Compound & Space group & Case & Functional & Remark & ΔEf(q = +1) with the Fermi energy at the VBM [eV] \\
\hline
LiLaInNbN4 & I-4 & Si on N's site, in the growth that favours it most & ML-r²SCAN with HSE06 band edges & further charges may be stable & 3.23 \\
orthorhombic Sr2CaP2 & Ibam & Li atom occupying a Ca lattice site (Li_Ca), in the growth regime where the defect forms most readily & ML-r²SCAN+rVV10 with HSE06 band edges & further charges may be stable & 1.02 \\